Task: estimate the ML-r²SCAN result for Ag3Au5Ba5Pd2Zn10 (space group #123).
Answer: plasma frequency 3.97 eV

Q: What does ML-r2SCAN with HSE06 band edges give for Se on F's site in BaZn(BO3)F (space group P-6) (remark: further charges may be stable)?
A: The acceptor ionization energy (0/−) is 2.22 eV.

Task: estimate the ML-r²SCAN result for Li5(BN2)3 (space group Im-3m).
Answer: shear modulus 35.0 GPa

Q: What does ML-r2SCAN+rVV10 give for the (201) surface of CaH2 (space group Pnma)?
A: The surface energy σ is 0.75 J m-2.

Task: estimate the ML-r2SCAN+rVV10 result for R-3m B6O(01-12) on I4/m Hf5Te4(100) (remark: this method failed a lab check).
Answer: work of separation per unit area 1.72 J m-2

Q: What does ML-r²SCAN give for N4Np2Sr (space group #2)?
A: The m_e* is 3.5 mₑ.

Q: What does ML-r2SCAN+rVV10 give for amorphous Ti65Nb23Al8Si4 oxide (remark: a learned potential made the glass)?
A: The modulus of elasticity is 108 GPa.

Task: estimate the ML-HSE06 result for La5Sb8Y3 (space group #166).
Answer: estimated band gap E_g 0.00 eV

Task: estimate the ML-HSE06 + SOC result for In0.8125Ga0.1875As/In0.5625Al0.4375As0.625P0.375 on InP(001) (remark: this method failed a lab check).
Answer: valence band offset of the first layer with respect to the second layer 0.43 eV

Q: What does ML-r2SCAN+rVV10 with HSE06 band edges give for an orthorhombic MgSiN2 (010)/orthorhombic CsS (011) stack?
A: The valence band offset of the film with respect to the substrate is -1.44 eV.

Q: What does ML-HSE06 give for Sr3Pt2O6 (space group C2/c)?
A: The heat of formation is -1.90 eV/atom.

Q: What does ML-HSE06 give for a (11-21) slab of Cu3O12Se4Tl2 (space group #187) (from the bulk band edges)?
A: The ionization potential (IP) is 6.76 eV.

Task: estimate the ML-HSE06 + SOC result for the AlAsP (P fraction 0.125)–InGaAs (In fraction 0.625) heterointerface, (110) orientation, at the in-plane lattice constant of GaAs (remark: this method failed a lab check).
Answer: conduction band offset of the second layer with respect to the first layer -0.48 eV

Q: What does ML-HSEsol give for AgAs2LiTh (space group #156)?
A: The electronic part of the relative permittivity (ε_el) is 12.3.

Task: estimate the ML-r2SCAN on a learned potential's paths result for Sc hopping between interstitial positions in Mg3N3Sc (space group #162) (ion charge: 2, path: the easiest).
Answer: migration energy barrier 1.65 eV

Q: What does ML-r2SCAN+rVV10 give for AuCaPrS3 (space group #63)?
A: The heat of formation is -1.73 eV/atom.